Q: What does ML-r²SCAN+rVV10 give for orthorhombic LiB$_{3}$O$_{5}$(100)/cubic RbBr(100) (remark: this method failed a lab check)?
A: The work of interfacial separation is 0.35 J m⁻².

Q: What does ML-r2SCAN give for orthorhombic BaO$_{3}$Tc (No. 20)?
A: The r2SCAN electronic dielectric constant is 6.48.

Task: estimate the ML-r²SCAN+rVV10 result for the (1 1 1) facet of triclinic Cs$_{2}$O$_{2}$Sn (No. 2).
Answer: surface energy per unit area 0.28 J m⁻²

Task: estimate the ML-r2SCAN result for melt-quenched amorphous Sc$_{0.52}$P$_{0.26}$Fe$_{0.22}$ (remark: a learned potential made the glass).
Answer: mass density 4.02 g/cm3

Task: estimate the ML-HSE06 with spin–orbit coupling result for the interface of InGaAs (In fraction 0.75) with GaAsSb (Sb fraction 0.1875) (substrate: Ge(110)) (remark: this method failed a lab check).
Answer: conduction-band offset (second layer minus the first layer) 0.48 eV

Q: What does ML-r²SCAN+U give for orthorhombic LiO$_{4}$SiV (No. 62)?
A: The average electron effective mass is 10.4 m₀.

Q: What does ML-r²SCAN+rVV10 with HSE06 band edges give for a W(110) coating on rock salt-structured NaF(001)?
A: The Φ$_{Bn}$ is 3.42 eV.

Q: What does ML-r²SCAN+rVV10 give for monoclinic Bi$_{5}$Ca$_{6}$Sn (No. 12)?
A: The free-carrier plasma frequency is 2.79 eV.